1. monoclinic Lu₂IrSi₂ (C2/m): ML-r²SCAN+rVV10 energy of the lowest non-ferromagnetic order relative to the ferromagnetic state 3 meV per magnetic atom
2. orthorhombic GdScTe₃ (Pnma): ML-r2SCAN spacing between the uppermost valence band and the next one of like spin 0.07 eV
3. tetragonal Zn₃MgSe₄ (I4̄2m): ML-r2SCAN total infrared intensity 1550 km/mol
4. cubic SrZrRh₂ (Fm3̄m): ML-r2SCAN reflectivity at 650 nm 51 %
5. triclinic Ca₁₀Sc₂Fe₃O₅₀ (P1̄): ML-r²SCAN+rVV10 vibrational contribution to the free energy at 100 K 66 meV/atom
6. orthorhombic Ca₂In₂O₅ (Ima2), T/K = 300: ML-r2SCAN phonon thermal diffusivity 1.3 mm²/s
7. a-Hf₀.₅₆Sr₀.₂₂Mg₀.₂₂O₁.₂₃₃N₀.₂₁₈: ML-r²SCAN+rVV10 (remark: a learned potential made the glass) average coordination number of the cations 5.8
8. orthorhombic BaGa₃Ag₃PPt (Imm2): ML-r2SCAN maximum plasma energy ħω_p 4.7 eV
9. orthorhombic Yb₃Ru₃Ga₈ (Immm): ML-r2SCAN average volume per atom 18 Å^3/atom
10. monoclinic C₉H₇NO₄Zn (C2/c): ML-r²SCAN+rVV10 minimal lattice thermal conductivity (k_min) 1.2 W/(m K)
11. orthorhombic Ce₅ErSi₄Hg₄ (Pbam): ML-r2SCAN elastic constant C66 45 GPa
12. YScAgSe3Cl (P3m1): ML-HSE06 estimated minimum direct band gap with spin-orbit coupling 2.5 eV